Estimates, from a fitted model

Each compound, then its ML-estimated Debye temperature [K]
Nb2In0.71Sn0.29C: 400
Sr3ZnYbO6: 380
Ga13Eu (Fm-3c): 260
Hf10Ga6C: 280
Ga3Ag (No. 225): 230
Ta0.1Ru1.9: 510
Nb0.42Ta0.58 (Im-3m): 250
Au0.62Pt0.38Te2 (No. 164): 190
Er0.9Si2Nd0.1Co2: 440
Nb1.9Mn1.1: 370
Ni0.84Mn0.16: 440
K3NaZn3F10: 410
MnGaPt2: 230
Tc3P7: 660
Cu2Bi3(AsO)2: 170
BeMg (No. 198): 670